Surrogate-model predictions

ML-estimated hybrid DFT (HSE06) run on rock-salt MgO, P_i migration, +5 charge state finished: migration barrier = 3.38 eV